Machine-learning estimates, not calculations

ML-estimated r2SCAN gives the +1 state of mobile interstitial Pd in ZrO2 (P21/c) (monoclinic) a migration enthalpy of 2.83 eV.
estimated HSE06 gives Mn at a site normally held by Y adjacent to Lu on the Y sublattice in cubic Y2O3 (Ia-3) a neutral binding energy of 0.16 eV.
ML-r2SCAN gives Si-site Ni with an adjacent Si vacancy, q = -2 in SiC (4H) a migration barrier of 3.4 eV.
estimated HSE06 predicts that gallium substituting for oxygen paired with the zirconium vacancy in zircon-type ZrSiO4 has a complex binding energy, Ga_O(+3) + v_Zr(-2) → Ga_O–v_Zr(+1) of 7.46 eV.
estimated HSE06 gives Ag replacing a Ge atom next to the Ge vacancy in diamond-cubic Ge (remark: shallow levels aren't counted) a -1/-2 charge-state transition energy above the VBM of 0.46 eV.
estimated HSE06 gives the interstitial W atom in the 0 charge state in Si2N2O (orthorhombic) a long-range migration barrier of 1.05 eV.
surrogate r2SCAN predicts that Au_i^-1 in TiO2 (I41/amd) (anatase) has a migration barrier of 0.95 eV.
ML-estimated HSE06 predicts that a B_Ce substitution next to lutetium on the cerium site in ceria (CeO2) has a fixed-charge binding energy (q = +1) of 0.99 eV.